These notes report only estimates from a machine-learned model of what the named methods would give, not calculations or measurements. Some random noise has been added.

The binding energy (positive if they attract) (between neutral defects) for the H–Fe complex (H_Si–Fe_i) in silicon-I, according to ML-estimated HSE06 hybrid DFT, is 2.5 eV.
System: an Y atom occupying a Ge lattice site adjacent to a vanadium interstitial in zinc-blende SiGe (ordered alloy phase); functional: ML-estimated HSE06 hybrid DFT; binding energy Eb for neutral pair from neutral constituents (positive if bound): 2.12 eV.
The ML-estimated HSE06 hybrid DFT data give the neutral-interstitial binding energy for the B_i defect trapped by a single Be4V defect in diamond-cubic Ge (Fd-3m, cubic) as about 1.9 eV.
Note on a defect pair of Sn replacing Si and an interstitial Pt atom in zinc-blende Si0.5Ge0.5 (ordered alloy): Eb for neutral pair from neutral constituents (positive means attraction) with ML-estimated HSE06 hybrid DFT is about 0.57 eV.
